All values below are estimates from a machine-learned model of what the named method would give, not calculations or measurements. Some random noise has been added.

Next is Ge occupying one Si site at an interface site in the YIn3/Si(001) stack (remark: an idealized interface), where ML-r2SCAN puts the segregation energy at -0.6 eV.
Method: ML-r2SCAN+rVV10; property: interfacial work of separation; structure: the CuZn(110)/CuAl2-type Ni2B(101) junction incorporating 7.3 S atoms per square nanometre (remark: this method has passed no lab check, and failed one on pairs that react); value: 1.6 J/m².
We report the ML-HSE06 binding energy (drop in energy from two distant neutral defects to one neutral pair) for substitutional Sr on the Si site as a nearest neighbour of the Ag interstitial in silicon as 2.9 eV.
Evaluating the defect-pair binding energy for an added Mn atom on top of the layer next to one Ca atom in place of a host Mo atom in monolayer MoSe2 (remark: all defects neutral) with ML-HSE06 gives 1.6 eV.
For reference, the ML-r2SCAN relaxed adhesion energy (work per area to split the interface, minimized over which surface keeps the impurity) for the La(001)-on-Nb2C(01-11) (anti-CdI2 structure) interface carrying 1.1e15 atoms/cm² of Ti (remark: not checked against measurements) is 2.0 J/m2.
For the pair binding energy (neutral charge states, negative if unbound) for the Au adatom directly beside a vacancy left by a missing Se atom in monolayer MoSe2, the ML-HSE06 value is about 2.8 eV.
Using ML-HSE06, we find that the pair stabilization energy (energy saved by combining two neutral defects into a neutral complex) for the 1NN complex of substitutional Fe on the Si site with the Zn interstitial in SiGe, ordered as zinc blende (the real alloy is random) is 2.2 eV.
Q: What is the ML-r2SCAN segregation energy (dopant energy at the best interface site minus that inside the semiconductor) for one B atom in an interstitial position at the interface of Mo3Ga (relaxed from COD 4003990) on Si(110) (remark: an idealized interface)? A: -3.34 eV.
Evaluating the neutral complex binding energy for the first-neighbour pair formed by the F interstitial and an extra Ti atom between lattice sites in bulk hexagonal BN with ML-HSE06 gives 4.2 eV.
As for the nearest-neighbour configuration of Be on the Cu sublattice and S on the O sublattice in Cu2O, the neutral-pair binding energy (positive when the pair is more stable than its separate neutral parts) with ML-HSE06 comes out at -0.2 eV.
Note on one Co atom in an interstitial position at the plane of contact between Pd and Si(001) (remark: an idealized interface): dopant segregation energy (best interface site relative to the semiconductor interior, negative if the interface is preferred) with ML-r2SCAN is about -1.2 eV.
Applied to the nearest-neighbour configuration of an extra Au atom between lattice sites and interstitial Ru in SiGe, ordered as zinc blende (the real alloy is random), ML-HSE06 gives the binding energy (neutral pair relative to its separate neutral parts, positive if bound) as 1.10 eV.
Note that the ML-HSE06 pair dissociation energy (energy needed to split the neutral pair into isolated neutral defects) for zinc-blende GaP with the Br-on-P substitution sitting right next to the vanadium interstitial is about 0.5 eV.
